Rough figures, taken from calculations and perturbed at random

crystal & system & functional & remark & ε(-2/-3) referenced to the valence band edge [eV] \\
\hline
m-HfO2 & Si-on-Hf substitution in the first coordination shell of Ca substituting for Hf & approximate HSE06 & some electrons of Ca_Hf–Si_Hf(-3) may be the host's own & 5.49 \\